a-SiO2–Ba3Cr interface by ML-r2SCAN (remark: a learned potential made the glass; this method failed a lab check) -> effective workfunction Φ_eff 2.8 eV
CaRhF5 (space group C2/c) by ML-r2SCAN -> electron band mass 1.9 mₑ
Nb3Ru13(01-11) (space group R-3m) by ML-r2SCAN -> γ_surf 2.7 J/m2
a-TaGaBaOx (Ta:Ga:Ba = 62:23:15) by ML-r2SCAN+rVV10 (remark: a learned potential made the glass) -> elastic modulus (E) 79 GPa
CaBeBCN (space group Fmmm) by ML-r2SCAN -> formation energy -0.8 eV atom⁻¹
Y4GeSe3 (space group I4/mmm) by ML-r2SCAN -> formation energy -1.9 eV atom⁻¹
CaCo2SnAs (space group I4mm) by ML-r2SCAN -> formation energy -0.4 eV atom⁻¹
P6/mmm ThNi2(10-11) on R-3c Ga2O3(01-12) by ML-r2SCAN+rVV10 with HSE06 band edges (remark: this method failed a lab check) -> n-SBH 0.6 eV
TmCaNb (space group Pnma) by ML-r2SCAN -> bulk modulus 43 GPa
Tb7HfSi2Se14 (space group P2_1/c) by ML-HSE06 with spin-orbit coupling where it matters, averaged at 300 K, over all directions -> HSE06 mean hole effective mass m_h* 2.9 mₑ
TmVGe(100) (space group P4/nmm) by ML-r2SCAN -> work function 3.6 eV
P3m1 CuScS2(11-20) grown on Aea2 Si2CN4(100) by ML-r2SCAN+rVV10 (remark: this method failed a lab check) -> ideal work of separation (W_sep) 0.9 J/m2